# A fitted model's guesses for known or invented materials (not calculations)

Calculations on melt-quenched amorphous Se60As33Si7 with ML-r²SCAN+rVV10 (remark: a learned potential made the glass) yield a volumetric mass density of 4.15 g/cc.
With ML-r²SCAN+rVV10, we obtain for Pm-3m TaIr3(100) on I41/a BaMoO4(001) (remark: this method failed a lab check) a work of interfacial separation of 1.92 J/m2.
With ML-HSE06 + spin-orbit coupling, we obtain for the interface of InGaAs (In content 25%) with InAlAs (In content 6.25%), pseudomorphic on GaAs(001) (remark: this method failed a lab check) a valence band lineup (In0.25Ga0.75As measured from In0.0625Al0.9375As) of 0.60 eV.
Calculations on NaAlSi2Ag2O7 [P21/m] with ML-r²SCAN+rVV10 yield a formation energy from the elements of -2.33 eV/atom.
Calculations on the Mg (0001)/single-layer α-In2Se3 (tetrahedral In down) contact with ML-r²SCAN+rVV10 yield an unrelaxed work of separation W_sep of 1.00 J/m2.
With ML-r2SCAN, we obtain for a (0 2 1) slab of lutetium nickel carbide (Lu4Ni13C4) [No. 65] a γ_surf of 2.02 J/m2.
With ML-r²SCAN+rVV10 with HSE06 band edges, we obtain for Pd (001) in contact with Al2O3 (01−12) (corundum type) an n-type Schottky barrier height of 4.65 eV.
Calculations on Pnma PtSi(101) on Im-3m Mo(110) with ML-r²SCAN+rVV10 (remark: this method failed a lab check) yield a work of interfacial separation of 4.10 J/m2.
Calculations on a (1 0 7) slab of barium titanium oxide (BaTi2O2) [No. 139] with ML-r²SCAN+rVV10 yield a work function φ of 2.61 eV.
Calculations on a (11-22) slab of YRu2 intermetallic [No. 194] with ML-r2SCAN yield a work function φ of 3.61 eV.
With ML-r2SCAN, we obtain for a (0 1 1) slab of BaHf7V14Sn5 intermetallic [No. 74] a work function φ of 3.53 eV.
With ML-r²SCAN and r²SCAN+rVV10, we obtain for lanthanum vanadium gallium oxide (LaV2Ga3O9) [No. 12] a static relative permittivity of 17.9.
With ML-r²SCAN+rVV10, we obtain for Al3Sc(111) on N-ended TaN(0001) (tungsten carbide structure) (remark: this method failed a lab check) a work of separation (WoS) of 4.40 J/m2.
Calculations on Mg at the Ga position (Mg_Ga) in gallium(III) nitride [No. 186] with ML-HSE06 (remark: further charges may be stable) yield a (0/1−) CTL above the VBM of 0.22 eV.
With ML-r2SCAN, we obtain for SrCaNdYO6 [P-1] an electron band mass of 1.52 m_0.
Calculations on melt-quenched amorphous HfO2-SrO-B2O3-ZrO2 (molar ratio 58.4:28.1:8.1:5.4) with ML-r²SCAN+rVV10 (remark: a learned potential made the glass) yield an E-modulus of 98 GPa.
With ML-r²SCAN+rVV10, we obtain for Ir(001) on GaN(11−20) (wurtzite structure) (remark: this method failed a lab check) a work of separation (WoS) of 2.86 J/m2.
With ML-r²SCAN with HSE06 band edges, we obtain for Cl on O's site in LaB3O6 [C2/c] (in the growth that favours it most) (remark: further charges may be stable) a formation energy ΔEf with the Fermi level at the center of the bandgap of 2.19 eV.
With ML-r²SCAN+rVV10 with HSE06 band edges, we obtain for the K2HgO2 (001)/SnO2 (100) heterointerface a valence band lineup (K2HgO2 measured from SnO2) of 2.73 eV.
Calculations on C3Mn2Sb(PO4)6 [R3] with ML-r²SCAN+U yield a formation energy from the elements of -2.04 eV/atom.
Calculations on the Ti3Pd5/Si (111) metal-semiconductor junction with ML-r²SCAN with HSE06 band edges (remark: this method failed a lab check) yield an n-type Schottky barrier height of 0.51 eV.
With ML-r2SCAN, we obtain for potassium calcium zinc fluoride (K3CaZn2F9) [No. 164] a hole effective mass of 2.32 m_0.
With ML-r²SCAN+rVV10, we obtain for rubidium sulfide (Rb3S4) [No. 5] a modulus of elasticity in shear of 7.4 GPa.
Calculations on HfAg3SnGeBi3O12 [No. 102] with ML-r2SCAN yield a hole effective mass of 2.10 m_0.
Calculations on Ca3LaB24 [Cmmm] with ML-r2SCAN yield a formation energy from the elements of -0.49 eV/atom.
With ML-r²SCAN with HSE06 band edges, we obtain for Mn on Sc's site in Sc3Ga5O12 [Ia-3d] (in the growth that favours it most) (remark: further charges may be stable) a formation energy ΔEf with the Fermi level at the center of the bandgap of 0.89 eV.
With ML-r²SCAN+rVV10, we obtain for a (0 1 0) slab of yttrium chromium nitride (YCrN3) [No. 62] a γ_surf of 1.43 J/m2.
With ML-r2SCAN, we obtain for Ru5AlBi3 intermetallic [No. 193] a Drude plasma energy ħΩ_p of 2.70 eV.
Calculations on zirconium nickel germanide (ZrNiGe) [No. 189] with ML-r²SCAN, quasi-harmonic to first order yield an average linear CTE at room temperature (r2SCAN) of 9.8 ppm/°C.
With ML-r²SCAN+rVV10, we obtain for Ru (0001) in contact with thortveitite-structured Y2Si2O7 (110) (remark: this method failed a lab check) a work of separation (WoS) of 1.21 J/m2.
With ML-r²SCAN+rVV10, we obtain for MgAs2Te4 [No. 166] a hole effective mass of 0.48 m_0.
With ML-r²SCAN+rVV10 with HSE06 band edges, we obtain for Pt2B (0001) on top of Bi2OS2 (001) (remark: this method failed a lab check) an n-type Schottky barrier height of -0.30 eV.